Read every value below as a machine-learned estimate of what the stated method would give, not as a calculation or measurement. Some random noise has been added.

As for the (Ru_Ge–Zn_Ge) defect complex in zinc-blende SiGe (F-43m, cubic, ordered alloy structure), the binding energy (positive if they attract) (between neutral defects) with ML-HSE06 comes out at about 0.4 eV.
The trapping energy (energy released when the neutral cluster binds one more neutral interstitial) for a cluster of three Ge substituted next to a vacancy in silicon with a single tungsten interstitial attached, according to ML-HSE06, is 2.9 eV.
The short answer is that the ML-HSE06 binding energy for neutral defects (energy released on pairing) for substitutional aluminum on the silicon site adjacent to sodium at an interstitial site in zinc-blende SiGe (F4̄3m, ordered alloy) is 1.5 eV.
According to ML-HSE06, the capture energy (drop in energy on adding one neutral interstitial to the neutral cluster) for an extra nitrogen atom between lattice sites added to a single TeV defect in diamond cubic Si (Fd-3m) equals 4.6 eV.
The total association energy (energy released when the vacancy and all dopants come together, all species neutral) obtained with ML-HSE06 for a single C2Al2V defect in diamond-cubic germanium is 0.9 eV.
Within the ML-HSE06 approximation, the binding energy (positive if they attract) (between neutral defects) for a vanadium interstitial defect neighboring a Hf dopant on a Si site in zinc-blende SiGe (F-43m, no. 216, atomically ordered alloy) takes the value 1.2 eV.
For the v_{Ge}–Sr_{Ge} complex in zinc-blende Si₀.₅Ge₀.₅ (ordered alloy phase), the ML-HSE06 binding energy of the complex (neutral pair from neutral constituents, positive if bound) is 3.00 eV.
For interstitial Li next to interstitial S in diamond cubic Si (Fd-3m), the ML-HSE06 binding energy (positive if they attract) (between neutral defects) is 1.1 eV.
[ML-HSE06] The binding energy (positive if they attract) (between neutral defects) for interstitial C next to interstitial Zr in diamond cubic Si (Fd-3m) is about 1.8 eV.
Turning to an Y–Cr defect pair (Y_Ge–Cr_Si) in zinc-blende SiGe (long-range-ordered alloy), the ML-HSE06 binding energy (positive if they attract) (between neutral defects) amounts to 2.3 eV.
The overall binding energy for a monovacancy with one P and two Zn substituted in its first shell in diamond-cubic Ge (Fd-3m) (remark: all defects neutral), according to ML-HSE06, is 3.4 eV.
If ML-HSE06 is used for the complex formed when an extra niobium atom between lattice sites joins a vacancy decorated with one Ga on adjacent substitutional sites in diamond-cubic Ge (Fd-3m), the resulting attachment energy (one extra neutral interstitial joining a neutral cluster, positive if bound) is about 3.03 eV.
Checked the ML-HSE06 pairing energy (energy cost of separating the pair) for neutral defects for a defect pair of a substitutional Cd atom and a substitutional Hf atom (Cd_Si–Hf_Si) in Si-I and got 0.9 eV.
The pairing energy for neutral pair from neutral constituents (energy released on pairing) for interstitial F next to interstitial Li in diamond-cubic Ge (Fd-3m), according to ML-HSE06, is 0.93 eV.
If you need the sequential binding energy (energy with which the preformed neutral cluster holds one further neutral interstitial) for one chromium atom in an interstitial position held at the SeV cluster in Si, ML-HSE06 gives 2.2 eV.
The ML-HSE06 result for the pair binding energy (positive = bound) for neutral defects of a complex of C incorporated on the Ge sublattice and Co incorporated on the Si sublattice (C_Ge–Co_Si) in zinc-blende Si0.5Ge0.5 (chemically ordered alloy) is 0.30 eV.
